Formula  Symmetry  Case  Functional  Remark  Result
ScSiSe3  No. 146  -  ML-HSE06  -  electronic contribution to the dielectric constant 6.75
a-Al$_{2}$O$_{3}$-HfO$_{2}$-In$_{2}$O$_{3}$ (38.2 mol% Al$_{2}$O$_{3}$ and 14.5 mol% In$_{2}$O$_{3}$, balance HfO$_{2}$)  -  -  ML-r2SCAN  a learned potential made the glass  ε(0) 13.2
GdAgTi2O6  No. 31  (101) face  ML-r2SCAN  -  IP 5.95 eV
FeRh  No. 227  (111) face  ML-r2SCAN  -  specific surface energy 2.34 J/m²
Ba5BiI5  No. 12  -  ML-r²SCAN+rVV10  -  formation energy per atom -1.71 eV/atom
monolayer antimonene on Pd(110)  -  -  ML-r²SCAN+rVV10  -  unrelaxed work of separation W_sep 3.13 J/m²
Ga4Ge9Te50Se37 glass (at.%)  -  -  an ML model of a learned potential  -  volumetric mass density 5.02 g/cc
MgIr2 on Cd2SeTe(001)  -  -  ML-r2SCAN  -  interfacial energy σ 0.58 J/m²
PbLu2S2  No. 139  (103) face  ML-r2SCAN  -  work function 3.51 eV
CsAgS3  C2/c  (010) surface  ML-RPBE  -  DFT-RPBE COOH adsorption energy 0.40 eV
Ca3Ni2Zn7  No. 166  -  ML-r2SCAN  -  predicted energy gap 0.00 eV
CdMnCr4S8  F-43m  -  ML-r2SCAN  without LO-TO splitting  ω_max(Γ) 377 cm^-1
In0.375Ga0.625As/Al0.1875Ga0.8125As0.1875P0.8125 interface on a (001) GaP substrate  -  -  ML-HSE06+SOC  this method failed a lab check  band offset VBM(In0.375Ga0.625As) − VBM(Al0.1875Ga0.8125As0.1875P0.8125) 0.83 eV
SrCu4Ge2  No. 65  (010) face  ML-r2SCAN  -  work function 1.85 eV
MgS  No. 160  aluminum substitutional on magnesium (Al(Mg))  ML-r²SCAN with HSE06 band edges  further charges may be stable  ε(+/0) − E_v 4.29 eV
monolayer arsenene on Zn(0001)  -  -  ML-r²SCAN+rVV10  -  unrelaxed work of separation W_sep 0.47 J/m²